Estimates, from a fitted model

For each compound: ML-estimated Debye temperature Θ_D [K]; ML-estimated shear modulus [GPa]; ML-estimated incompressibility [GPa]; ML-estimated formation enthalpy [eV/atom]; ML-estimated volume per atom [Å³]
Zr-Pd-Pb compound ZrPd2Pb | 176 29.5 130 -0.68 18.06
MgNi4.94N0.06Sb3 | 304 53 130 -0.33 15.67
vanadium cerium germanide V4CeGe12 | 387 82 110 -0.28 16.48
Fe3Ga4LuRu3Si2 | 376 81 170 -0.48 14.11